Estimates for ideal, clean interfaces

According to ML-r2SCAN+rVV10, cubic LuRh₂(110) on bcc Cs(110) has a work of separation of 1.09 J/m².